Neural-network predictions (not simulated directly):

Zn$_2$CaFeBa (#65) was studied in ML-r2SCAN, where its σ$_{abs}$/V for a small spherical nanoparticle in water at λ = 700–1350 nm equals 6.98 μm²/μm³. Within ML-r2SCAN, Ca$_2$Sc$_3$Co$_2$Ge$_5$Au$_{22}$ (#31) is found to have a σ$_{abs}$/V for a small spherical nanoparticle in water at λ = 700–1350 nm of 4.43 μm²/μm³. Within ML-r2SCAN, AlIn$_2$Ca$_8$ (#44) is found to have a σ$_{abs}$/V for a small spherical nanoparticle in water at λ = 700–1350 nm of 5.29 μm²/μm³. BiNi$_4$La (#216) was studied in ML-r2SCAN, where its σ$_{abs}$/V for a small spherical nanoparticle in water at λ = 700–1350 nm equals 4.40 μm²/μm³. Within ML-r2SCAN, InAl$_6$HoYGe$_4$ (#166) is found to have a σ$_{abs}$/V for a small spherical nanoparticle in water at λ = 700–1350 nm of 4.24 μm²/μm³. Within ML-r2SCAN, La$_3$Mn$_3$Ga$_6$Si$_8$Rh$_{11}$ (#160) is found to have a σ$_{abs}$/V for a small spherical nanoparticle in water at λ = 700–1350 nm of 4.94 μm²/μm³. Within ML-r2SCAN, Ru$_5$Hf$_2$B$_4$ (#55) is found to have a σ$_{abs}$/V for a small spherical nanoparticle in water at λ = 700–1350 nm of 3.10 μm²/μm³. Within ML-r2SCAN, MgPd2Cu5 (Pbam) is found to have a σ$_{abs}$/V for a small spherical nanoparticle in water at λ = 700–1350 nm of 3.87 μm²/μm³. Within ML-r2SCAN, Fe$_2$Mn$_2$ZrB$_2$S$_2$ (#137) is found to have a σ$_{abs}$/V for a small spherical nanoparticle in water at λ = 700–1350 nm of 4.59 μm²/μm³. TaHfN (#62) was studied in ML-r2SCAN, where its σ$_{abs}$/V for a small spherical nanoparticle in water at λ = 700–1350 nm equals 5.21 μm²/μm³. AlTiSc$_5$ZrHf$_2$ (#12) was studied in ML-r2SCAN, where its σ$_{abs}$/V for a small spherical nanoparticle in water at λ = 700–1350 nm equals 4.86 μm²/μm³. Within ML-r2SCAN, Ga$_2$ZnAg$_9$ (#123) is found to have a σ$_{abs}$/V for a small spherical nanoparticle in water at λ = 700–1350 nm of 1.39 μm²/μm³. Hf5W (Cmmm) was studied in ML-r2SCAN, where its σ$_{abs}$/V for a small spherical nanoparticle in water at λ = 700–1350 nm equals 5.78 μm²/μm³. HfTe (#160) was studied in ML-r2SCAN, where its σ$_{abs}$/V for a small spherical nanoparticle in water at λ = 700–1350 nm equals 4.37 μm²/μm³. Ni$_9$Ti$_2$Hf (#194) was studied in ML-r2SCAN, where its σ$_{abs}$/V for a small spherical nanoparticle in water at λ = 700–1350 nm equals 1.81 μm²/μm³. Zr6MnSi2 (P-62m) was studied in ML-r2SCAN, where its σ$_{abs}$/V for a small spherical nanoparticle in water at λ = 700–1350 nm equals 4.69 μm²/μm³. CePd2Zn3 (P6/mmm) was studied in ML-r2SCAN, where its σ$_{abs}$/V for a small spherical nanoparticle in water at λ = 700–1350 nm equals 4.55 μm²/μm³. Within ML-r2SCAN, Pd$_8$CuGa$_2$In$_5$Ca$_8$ (#156) is found to have a σ$_{abs}$/V for a small spherical nanoparticle in water at λ = 700–1350 nm of 5.10 μm²/μm³. YSn4Zn2Al (R-3m) was studied in ML-r2SCAN, where its σ$_{abs}$/V for a small spherical nanoparticle in water at λ = 700–1350 nm equals 2.59 μm²/μm³. SrZn2Al3 (I23) was studied in ML-r2SCAN, where its σ$_{abs}$/V for a small spherical nanoparticle in water at λ = 700–1350 nm equals 3.42 μm²/μm³. Si$_4$Al$_3$ (#139) was studied in ML-r2SCAN, where its σ$_{abs}$/V for a small spherical nanoparticle in water at λ = 700–1350 nm equals 2.79 μm²/μm³. Within ML-r2SCAN, Ca2Pd6Sb3 (P-62m) is found to have a σ$_{abs}$/V for a small spherical nanoparticle in water at λ = 700–1350 nm of 5.44 μm²/μm³. Within ML-r2SCAN+rVV10, ScThAsPS$_2$ (#129) is found to have a σ$_{abs}$/V for a small spherical nanoparticle in water at λ = 700–1350 nm of 7.21 μm²/μm³. Within ML-r2SCAN, Cu$_3$Au$_2$Sc (#15) is found to have a σ$_{abs}$/V for a small spherical nanoparticle in water at λ = 700–1350 nm of 5.76 μm²/μm³. SnSc$_3$C (#63) was studied in ML-r2SCAN, where its σ$_{abs}$/V for a small spherical nanoparticle in water at λ = 700–1350 nm equals 5.73 μm²/μm³. Ti$_6$CSe (#12) was studied in ML-r2SCAN, where its σ$_{abs}$/V for a small spherical nanoparticle in water at λ = 700–1350 nm equals 4.61 μm²/μm³. Within ML-r2SCAN+rVV10, PdIr$_3$Al$_4$LaCa (#31) is found to have a σ$_{abs}$/V for a small spherical nanoparticle in water at λ = 700–1350 nm of 5.47 μm²/μm³. Within ML-r2SCAN, Ca16Zn2Cu9Pt9 (P-3m1) is found to have a σ$_{abs}$/V for a small spherical nanoparticle in water at λ = 700–1350 nm of 6.25 μm²/μm³. Mg3Ru3Ge2B (P-62m) was studied in ML-r2SCAN, where its σ$_{abs}$/V for a small spherical nanoparticle in water at λ = 700–1350 nm equals 4.95 μm²/μm³. Within ML-r2SCAN, LaCaSi$_2$ (#71) is found to have a σ$_{abs}$/V for a small spherical nanoparticle in water at λ = 700–1350 nm of 6.63 μm²/μm³. Bi$_3$In$_2$ (#71) was studied in ML-r2SCAN+rVV10, where its σ$_{abs}$/V for a small spherical nanoparticle in water at λ = 700–1350 nm equals 2.02 μm²/μm³. ZnRuMg$_2$N (#123) was studied in ML-r2SCAN, where its σ$_{abs}$/V for a small spherical nanoparticle in water at λ = 700–1350 nm equals 4.99 μm²/μm³.